Output of a DFT surrogate for possibly hypothetical materials (not simulated directly):

ScAg2Sn in Pnma | ML-DFT-r2SCAN | estimated band gap: 0.00 eV
Ru2PS3 in P21 | ML-DFT-PBEsol | bulk modulus: 184 GPa
largely disordered RuSc on top of amorphous HfO₂ | ML-DFT-r2SCAN (remark: a learned potential made the glass) | unrelaxed work of separation: 4.42 J/m²
Si (110) contacted by Zr₅Ge₃, with interfacial Ge | ML-r²SCAN with HSE06 band edges (remark: this method failed a lab check) | electron barrier: 0.33 eV
β-Ga₂O₃ (001) contacted by WRh₃ | ML-r²SCAN with HSE06 band edges (remark: this method failed a lab check) | electron barrier: 0.91 eV
CrAu₁₅ in P-6m2, hexagonal | ML-DFT-r2SCAN (remark: without LO-TO splitting) | top optical phonon: 172 cm-1
Y6BiAs2Se3 in C2/m | ML-DFT-r2SCAN | plasma frequency: 3.62 eV
Si (001) contacted by Mo₂B, with interfacial In | ML-r²SCAN with HSE06 band edges (remark: this method failed a lab check) | electron barrier: 0.51 eV